compound, symmetry, method, magnetic energy difference ΔE = E_other − EFM (lowest-energy other order) [meV per magnetic atom]
Co8Ca3B6, Fmmm, ML-DFT (r2SCAN), -3
NiZnLa2O6, C2/m, ML-r2SCAN+U+rVV10, -3
NpBi6O12, R-3, ML-DFT (r2SCAN), -4
NiGd2SrO5, Immm, ML-hybrid DFT (HSE06), -39
La8Fe7CrO24, P-1, ML-hybrid DFT (HSE06), -153
CeCsGeTeS3, P1, ML-DFT (r2SCAN), -1
Mg4Ru3Ni9Ba7KGeAs15, Pmm2, ML-DFT (r2SCAN), -1
NiCo2Bi, Fm-3m, ML-DFT (r2SCAN), 11